# A fitted model's guesses for possibly hypothetical materials

ML-r2SCAN+U+rVV10 and HSE06 gives MnAl<sub>5</sub>I<sub>6</sub>Cl<sub>11</sub> (#2) a static ε<sub>r</sub> of 4.5.
ML-HSE06 hybrid DFT gives C<sub>34</sub>H<sub>24</sub>As<sub>6</sub>O<sub>10</sub>Zn<sub>2</sub> (#2) a predicted electronic band gap of 3.8 eV.
ML-r2SCAN meta-GGA gives RaCuSi (#194) an incompressibility of 50 GPa.
ML-r2SCAN+rVV10 predicts that HgAlSeBr (#156) (temperature: 300) has an isotropic average of the lattice thermal conductivity tensor at 300 K without isotopic disorder (phonon Boltzmann equation, r2SCAN meta-GGA) of 1.9 W/mK.
ML-r2SCAN+rVV10 gives ScAu2Ga (Cm) an incompressibility of 122 GPa.
ML-r2SCAN+rVV10 predicts that a Na(110)/WSe<sub>2</sub>(0001) junction (remark: this method failed a lab check) has a work of interfacial separation of 0.5 J m-2.
ML-r2SCAN+D3 gives a-Se-Ge-S (35 at.% Ge and 18 at.% S, balance Se) (remark: a learned potential made the glass) a predicted E<sub>g</sub> excluding tail states of 1.7 eV.
ML-r2SCAN+rVV10 gives CdIn<sub>2</sub>GeP<sub>4</sub> (#31) a predicted electronic band gap of 1.2 eV.
ML-r2SCAN+rVV10 with HSE06 band edges gives a Ru<sub>4</sub>Si<sub>3</sub>(010)/CuGaS<sub>2</sub>(101) stack (remark: this method failed a lab check) an n-SBH of 1.1 eV.
ML-r2SCAN+rVV10 predicts that H<sub>27</sub>C<sub>29</sub>BrN<sub>2</sub>O<sub>8</sub> (#4) has a hole effective mass m<sub>h</sub>* of 14 m_e.
ML-r2SCAN meta-GGA gives CsKSe<sub>2</sub>O<sub>7</sub> (#2) (remark: without LO-TO splitting) a highest-frequency Γ mode without LO–TO splitting of 960 cm-1.
ML-r2SCAN meta-GGA gives Pb<sub>2</sub>PoO<sub>4</sub> (#88) a modulus of rigidity (G) of 18 GPa.
ML-GGA-PBEsol gives FePuTi (#216) a modulus of rigidity (G) of 40 GPa.
ML-r2SCAN with hybrid band edges predicts that monolayer WS<sub>2</sub> with an a-Ta<sub>0.8</sub>La<sub>0.2</sub>O<sub>2.3</sub> overlayer (remark: a learned potential made the glass; this method failed a lab check) has an electron barrier height of 1.1 eV.
ML-r2SCAN+rVV10 with HSE06 band edges predicts that cubic GeTe(100) grown on LaOF(100), coincidence cell 2 has a valence band offset (GeTe relative to LaOF) of 3.4 eV.
ML-r2SCAN+U gives EuTi<sub>4</sub>(PO<sub>4</sub>)<sub>4</sub> (#1) a modulus of rigidity (G) of 45 GPa.
ML-r2SCAN meta-GGA gives a (10-10) slab of GdAlZr<sub>2</sub>N<sub>2</sub> (#194) a work function Φ of 3.2 eV.
ML-r2SCAN+rVV10 predicts that a-Hf-Sr-O (cation ratio Hf:Sr = 85:15) (remark: a learned potential made the glass) has a density of 8.7 g/cm3.
ML-r2SCAN meta-GGA gives amorphous Si75Ti25 oxynitride with 40% N (remark: a learned potential made the glass) a predicted band gap (tail states included) of 1.9 eV.
ML-r2SCAN+rVV10 gives the P–Sb antisite pair in ordered AlSb<sub>0.5</sub>P<sub>0.5</sub> (#115) (charge: 0) a site-exchange energy for two neighboring atoms of -0.3 eV.
ML-r2SCAN+rVV10 predicts that a-Te-As-Se (5 at.% As and 3 at.% Se, balance Te) (remark: a learned potential made the glass) has a density of 5.7 g/cm3.
ML-r2SCAN+rVV10 gives amorphous magnesium hafnium lanthanum oxide (Mg<sub>0.54</sub>Hf<sub>0.41</sub>La<sub>0.05</sub>O<sub>1.435</sub>) (remark: a learned potential made the glass) a formation energy E<sub>f</sub> of -3.4 eV atom⁻¹.
ML-r2SCAN meta-GGA predicts that Zn2Cd4In2GaAg3S12 (P-1) has a formation energy of -0.7 eV atom⁻¹.
ML-HSE06 hybrid DFT predicts that fluorine incorporated on the oxygen sublattice (FO) in CaCo<sub>2</sub>O<sub>4</sub> (#62) (remark: further charges may be stable) has an acceptor level (0/1-) above E<sub>v</sub> of 3.0 eV.
ML-r2SCAN+D3 gives a-Se-Sb-Ga (36 at.% Sb and 14 at.% Ga, balance Se) (remark: a learned potential made the glass) an energy of formation of -0.3 eV atom⁻¹.
ML-r2SCAN+rVV10 gives CsCu<sub>3</sub>Te<sub>4</sub>Si<sub>3</sub>S<sub>12</sub> (#218) an incompressibility of 29 GPa.
ML-r2SCAN meta-GGA gives Li4CoFeS4 (P-42m) (remark: without LO-TO splitting) a highest-frequency Γ mode without LO–TO splitting of 411 cm-1.
ML-r2SCAN+rVV10 with HSE06 band edges gives a film of Ti(0001) on baddeleyite-structured ZrO<sub>2</sub>(111) an n-SBH of 0.9 eV.
ML-r2SCAN+rVV10 gives amorphous yttrium silicon niobium aluminum oxide (Y<sub>0.33</sub>Si<sub>0.26</sub>Nb<sub>0.24</sub>Al<sub>0.17</sub>O<sub>1.87</sub>) (remark: a learned potential made the glass) a formation energy E<sub>f</sub> of -3.3 eV atom⁻¹.
ML-r2SCAN+rVV10 with HSE06 band edges gives a NbAs(001)/ferroelectric orthorhombic HfO<sub>2</sub>(110) stack (remark: this method failed a lab check) an n-SBH of 1.7 eV.
ML-r2SCAN meta-GGA gives Co<sub>5</sub>Ni<sub>2</sub> (#12) a modulus of rigidity (G) of 98 GPa.
ML-r2SCAN+rVV10 predicts that amorphous Ge48Sn15Se37 (remark: a learned potential made the glass) has a formation energy E<sub>f</sub> of -0.1 eV atom⁻¹.